# Approximate values from a learned model for materials that may not exist (not first-principles results)

Calculations on LaScO$_3$/PbZr$_x$Sn$_{1-x}$O$_3$ (x = 0.25) grown on PrGaO$_3$(001) with an ML model of a dielectric-dependent hybrid+SOC (remark: this method failed a lab check) yield a CBO (PbZr$_{0.25}$Sn$_{0.75}$O$_3$ − LaScO$_3$) of -2.29 eV.
Calculations on NaNbO3/Ba0.5Sr0.5ZrO3 on NdScO3(001) with an ML model of a dielectric-dependent hybrid+SOC (remark: this method failed a lab check) yield a CBO (Ba$_{0.5}$Sr$_{0.5}$ZrO$_3$ − NaNbO$_3$) of 1.89 eV.
Calculations on SrZr$_x$Sn$_{1-x}$O$_3$ (x = 0.25)/AgTaO$_3$ grown on BaTiO$_3$(001) with an ML model of a dielectric-dependent hybrid+SOC (remark: this method failed a lab check) yield a CBO (AgTaO$_3$ − SrZr$_{0.25}$Sn$_{0.75}$O$_3$) of -1.13 eV.
With an ML model of a dielectric-dependent hybrid+SOC, we obtain for KNbO$_3$/Sr$_x$Pb$_{1-x}$TiO$_3$ (x = 0.5) grown on NdGaO$_3$(001) (remark: this method failed a lab check) a CBO (Sr$_{0.5}$Pb$_{0.5}$TiO$_3$ − KNbO$_3$) of 0.71 eV.